Machine-learning estimates, not calculations

Fdd2 TiP2S6(100) on I-4 ZnAl2Se4(100) | ML-estimated r2SCAN+rVV10 | work of separation (WoS) 0.34 J m-2
trigonal BaMg2As2(10-11) covered by trigonal SrMg2N2(10-11) | ML-estimated r2SCAN+rVV10 | work of separation (WoS) 0.91 J m-2
cubic TiN(100) covered by kagome CoSn(10-10) | ML-estimated r2SCAN+rVV10 | work of separation (WoS) 1.8 J m-2
orthorhombic Co2Si(100) covered by oP10-CrB4(100) | ML-estimated r2SCAN+rVV10 | work of separation (WoS) 5.81 J m-2
cubic ZrN(100) covered by orthorhombic MoP2(010) | ML-estimated r2SCAN+rVV10 | work of separation (WoS) 1.85 J m-2
PbWO4(001) with a Ba(110) overlayer | ML-estimated r2SCAN+rVV10 (remark: this method failed a lab check: a work of adhesion's change between two substrates) | interfacial cleavage energy 1.26 J m-2
hexagonal Ru(10-10) covered by tetragonal Ti2N(210) | ML-estimated r2SCAN+rVV10 | work of separation (WoS) 4.96 J m-2
half-Heusler LiZnP(110) covered by L21 Co2FeAl(110) | ML-estimated r2SCAN+rVV10 (remark: this method failed a lab check: work of separation) | work of separation (WoS) 2.41 J m-2
orthorhombic InBr(010) covered by orthorhombic Nb2B3(010) | ML-estimated r2SCAN+rVV10 (remark: this method failed a lab check: work of separation) | work of separation (WoS) 1.35 J m-2
Sr(111) on TiSi(001) (FeB structure) | ML-estimated r2SCAN+rVV10 (remark: this method has passed no lab check, and failed one on pairs that react) | interfacial cleavage energy 1.52 J m-2
cubic MgTe2(110) covered by orthorhombic FeSe2(010) | ML-estimated r2SCAN+rVV10 | work of separation (WoS) 0.71 J m-2
Pnnm Pd2B(110) on P-4m2 Ga2AsP(100) [zincblende (110)] | ML-estimated r2SCAN+rVV10 (remark: this method failed a lab check: work of separation) | work of separation (WoS) 1.52 J m-2
CrB-type NiB(110) covered by orthorhombic FeAl6(100) | ML-estimated r2SCAN+rVV10 | work of separation (WoS) 3.24 J m-2
scheelite-type HfGeO4(001) covered by tetragonal TaO2(100) | ML-estimated r2SCAN+rVV10 (remark: this method failed a lab check: work of separation) | work of separation (WoS) 1.74 J m-2
hexagonal HfB2(0001) covered by trigonal Co2AlSi2(11-20) | ML-estimated r2SCAN+rVV10 | work of separation (WoS) 4.68 J m-2
rock-salt ThP(100) covered by L21 Co2FeAl(100) | ML-estimated r2SCAN+rVV10 | work of separation (WoS) 3.76 J m-2
rhombohedral Ga2O3(0001) covered by rhombohedral ZnPdF6(0001) | ML-estimated r2SCAN+rVV10 | work of separation (WoS) 1.46 J m-2
L12 NbIr3(111) covered by hexagonal ZrNi3(0001) | ML-estimated r2SCAN+rVV10 | work of separation (WoS) 5.76 J m-2
orthorhombic CaTiO3(100) covered by fcc Rh(110) | ML-estimated r2SCAN+rVV10 (remark: this method failed a lab check: work of separation) | work of separation (WoS) 1.58 J m-2
cubic ZrOS(110) covered by cubic YB6(110) | ML-estimated r2SCAN+rVV10 (remark: this method failed a lab check: work of separation) | work of separation (WoS) 1.6 J m-2
tetragonal Ta2B(101) covered by rhombohedral Pd20Te7(01-12) | ML-estimated r2SCAN+rVV10 | work of separation (WoS) 3.96 J m-2
fluorite-type NiSi2(111) covered by hexagonal Nb2GaC(0001) | ML-estimated r2SCAN+rVV10 | work of separation (WoS) 3.93 J m-2
Sr-terminated SrZrO3(101) with an Y(0001) overlayer | ML-estimated r2SCAN+rVV10 (remark: this method failed a lab check: a work of adhesion's change between two substrates) | interfacial cleavage energy 1.42 J m-2
hexagonal TiB2(10-12) covered by rhombohedral Ti8C5(01-12) | ML-estimated r2SCAN+rVV10 | work of separation (WoS) 4.24 J m-2
cubic PbS(110) covered by B2 TiRe(110) | ML-estimated r2SCAN+rVV10 (remark: this method failed a lab check: work of separation) | work of separation (WoS) 2.66 J m-2
I4/mcm CuAl2(211) on Pm-3m BaMoO3(111) | ML-estimated r2SCAN+rVV10 | work of separation (WoS) 2.41 J m-2
Cmcm V2B3(010) on R-3m LiRhO2(0001) | ML-estimated r2SCAN+rVV10 (remark: this method failed a lab check: work of separation) | work of separation (WoS) 1.5 J m-2
tetragonal AgInS2(110) covered by cubic ZrRu(100) | ML-estimated r2SCAN+rVV10 (remark: this method failed a lab check: work of separation) | work of separation (WoS) 2.85 J m-2
cubic LaB6(111) covered by orthorhombic TiGe2(010) | ML-estimated r2SCAN+rVV10 | work of separation (WoS) 1.62 J m-2
orthorhombic ScGe(001) covered by tetragonal Ta2Ni(211) | ML-estimated r2SCAN+rVV10 | work of separation (WoS) 3.41 J m-2
tetragonal AlGaAs2(112) [zincblende (110)] covered by cubic ZrOS(110) | ML-estimated r2SCAN+rVV10 | work of separation (WoS) 1.42 J m-2
Nb(110) on MgB-ended MgB2(10−14) (aluminium diboride structure) | ML-estimated r2SCAN+rVV10 (remark: this method has passed no lab check, and failed one on pairs that react) | interfacial cleavage energy 3.2 J m-2